ML estimates for known or invented materials (not first-principles results)

Calculations on a largely disordered NiW electrode on a-Al2O3 with ML-r2SCAN (remark: a learned potential made the glass; this method failed a lab check) yield a WF_eff of 4.29 eV.